yeah Ta6V16Pd3C17 has an ML-estimated shear modulus of 113 GPa